Machine-learning estimates, not calculations

| Formula | Theory | Remark | Result |
|---|---|---|---|
| Al(111) on WSi2(110) (molybdenum disilicide structure) | ML-predicted r2SCAN+rVV10 | this method has passed no lab check, and failed one on pairs that react | work of separation (WoS) 2.84 J/m^2 |
| Rh(001) on TaN-ended Ta2N(−12−11) (ε-Fe2N structure) | ML-predicted r2SCAN+rVV10 | this method has passed no lab check, and failed one on pairs that react | work of separation (WoS) 5.67 J/m^2 |
| trigonal Co2AlSi2(11-20)/cubic RuSi(110) | ML-predicted r2SCAN+rVV10 | this method failed a lab check: work of separation | work of interfacial separation 3.99 J/m^2 |
| hexagonal CdBr2(0001) [4H polytype]/orthorhombic SrGd2O4(001) | ML-predicted r2SCAN+rVV10 | - | work of interfacial separation 0.27 J/m^2 |